Within ML-DFT-r2SCAN, Sc<sub>2</sub>BeIn<sub>6</sub>AgRu<sub>3</sub> [#47] is found to have an estimated band gap of 0.00 eV.